- cesium lead fluoride (100) (Pm-3m) covered by aluminum nitride (11-20) (P63mc): ML-r2SCAN+rVV10 (remark: this method failed a lab check) ideal work of separation (W_sep) 1.44 J/m^2
- Cmcm Sr2Ta2O7(010) on Pm-3m CoAl(110): ML-r2SCAN+rVV10 (remark: this method failed a lab check) ideal work of separation (W_sep) 0.97 J/m^2
- iridium trifluoride (01-12) (R-3c) covered by indium (110) (I4/mmm): ML-r2SCAN+rVV10 (remark: this method failed a lab check) ideal work of separation (W_sep) 1.74 J/m^2
- Pm-3m KMnF3(100) on Fm-3m NaCl(100), fit 2: ML-r2SCAN+rVV10 (remark: this method failed a lab check) ideal work of separation (W_sep) 0.62 J/m^2
- NdCuS2 (001) (P21/c) covered by ScAlN2 (100) (Pmc21) [wurtzite (11-20)]: ML-r2SCAN+rVV10 (remark: this method failed a lab check) ideal work of separation (W_sep) 1.31 J/m^2
- lithium oxide (111) (Fm-3m) covered by thulium (10-10) (P63/mmc): ML-r2SCAN+rVV10 (remark: this method failed a lab check) ideal work of separation (W_sep) 0.74 J/m^2
- Fm-3m SrF2(110) on R-3c Ga2O3(0001): ML-r2SCAN+rVV10 (remark: this method failed a lab check) ideal work of separation (W_sep) 1.13 J/m^2
- molybdenum trioxide (100) (Pnma) covered by holmium (10-10) (P63/mmc): ML-r2SCAN+rVV10 (remark: this method failed a lab check) ideal work of separation (W_sep) 5.62 J/m^2
- lanthanum indate (001) (Pnma) covered by RbLaO2 (0001) (R-3m), coincidence cell 2: ML-r2SCAN+rVV10 (remark: this method failed a lab check) ideal work of separation (W_sep) 0.28 J/m^2
- lanthanum dihydride (110) (Fm-3m) covered by indium (110) (I4/mmm): ML-r2SCAN+rVV10 (remark: this method failed a lab check) ideal work of separation (W_sep) 1.40 J/m^2
- lanthanum disilicate (001) (P21/c) covered by MgSe2 (100) (Pa-3): ML-r2SCAN+rVV10 (remark: this method failed a lab check) ideal work of separation (W_sep) 0.86 J/m^2
- dicalcium silicide (100) (Pnma) covered by MgMoN2 (10-10) (P63/mmc): ML-r2SCAN+rVV10 (remark: this method failed a lab check) ideal work of separation (W_sep) 1.44 J/m^2
- titanium nitride (100) (Fm-3m) covered by AlInP2 (100) (P-4m2) [zincblende (110)]: ML-r2SCAN+rVV10 (remark: this method failed a lab check) ideal work of separation (W_sep) 0.92 J/m^2
- OsAl2 (101) (I4/mmm) covered by thulium oxide (110) (Ia-3): ML-r2SCAN+rVV10 (remark: this method failed a lab check) ideal work of separation (W_sep) 2.02 J/m^2
- GeAsSe (001) (Pnna) covered by HgIn (01-12) (R-3m), coincidence cell 2: ML-r2SCAN+rVV10 (remark: this method failed a lab check) ideal work of separation (W_sep) 0.39 J/m^2
- tungsten (111) (Pm-3n) covered by calcium telluride (100) (Fm-3m): ML-r2SCAN+rVV10 (remark: this method failed a lab check) ideal work of separation (W_sep) 1.84 J/m^2
- P63/mmc TaS2(0001) on Fd-3m CoAl2O4(100): ML-r2SCAN+rVV10 (remark: this method failed a lab check) ideal work of separation (W_sep) 0.93 J/m^2
- silicon triboride (110) (Imma) covered by palladium (100) (Fm-3m), coincidence cell 2: ML-r2SCAN+rVV10 (remark: this method failed a lab check) ideal work of separation (W_sep) 3.93 J/m^2
- I4/mmm Bi2O2Se(103) on Fm-3m Cu(100), fit 4: ML-r2SCAN+rVV10 (remark: this method failed a lab check) ideal work of separation (W_sep) 1.43 J/m^2
- carbon (111) (Fd-3m) covered by rubidium hydride (100) (Fm-3m), coincidence cell 3: ML-r2SCAN+rVV10 (remark: this method failed a lab check) ideal work of separation (W_sep) 1.60 J/m^2
- Pm-3m BaNbO3(100) on Cmme Pb2OClF(010): ML-r2SCAN+rVV10 (remark: this method failed a lab check) ideal work of separation (W_sep) 0.72 J/m^2
- ytterbium (100) (Fm-3m) covered by V8N (100) (P42/mnm): ML-r2SCAN+rVV10 (remark: this method failed a lab check) ideal work of separation (W_sep) 2.51 J/m^2
- P213 CoSi(100) on P42/mnm MgTa2O6(100): ML-r2SCAN+rVV10 (remark: this method failed a lab check) ideal work of separation (W_sep) 1.00 J/m^2
- antimony (0001) (R-3m) covered by Ta5B6 (010) (Cmmm), coincidence cell 2: ML-r2SCAN+rVV10 (remark: this method failed a lab check) ideal work of separation (W_sep) 1.62 J/m^2